{"compound": "Na4ZnU3N8", "space_group": "R-3m", "method": "ML-r2SCAN", "electron mass parallel to the c-axis [m₀]": 8.3}
{"compound": "MnRh2F8", "space_group": "C2/m", "method": "ML-r2SCAN+U", "E(VB) − E(VB−1) in the spin channel of the valence-band maximum [eV]": 0.093}
{"compound": "MgCa3O4", "space_group": "P-43m", "system": "(210) surface", "method": "ML-r2SCAN", "estimated E_gap at the surface [eV]": 2.60}
{"compound": "Sr3PdPt2", "space_group": "Cmmm", "method": "ML-r2SCAN", "product of resistivity and electron mean free path along the least favourable axis [×10⁻¹⁶ Ω m²]": 64}
{"compound": "Sc7Ti2Si2Ge2N", "space_group": "P4/mmm", "method": "ML-r2SCAN", "imaginary part of the interband dielectric function at 3 eV": 12.5}
{"compound": "BaZnIn2Sn", "space_group": "Imm2", "method": "ML-r2SCAN", "imaginary part of the interband dielectric function at 5 eV": 4.41}
{"compound": "YPdIn", "space_group": "P-62m", "method": "ML-r2SCAN", "imaginary permittivity ε″ at 633 nm": 17.9}
{"compound": "CsTlTiTe3", "space_group": "P21/c", "method": "ML-r2SCAN", "modulus of elasticity [GPa]": 14.4}
{"compound": "Rh2WMg", "space_group": "P4/mmm", "method": "ML-r2SCAN", "imaginary part of the interband dielectric function at 5 eV": 10.4}
{"compound": "Ac(CN2)Cl", "space_group": "P21/m", "method": "ML-r2SCAN", "estimated smallest valence-to-conduction band separation at the same k-point [eV]": 4.46}
{"compound": "Sc2Zr2O7", "space_group": "Fd-3m", "method": "ML-r2SCAN", "average sound velocity [km/s]": 4.89}
{"compound": "Be2Fe2O7", "space_group": "Imma", "system": "at 300 K", "method": "ML-r2SCAN+U", "frequency at which the normalised accumulated lattice thermal conductivity reaches 90% [1/cm]": 244}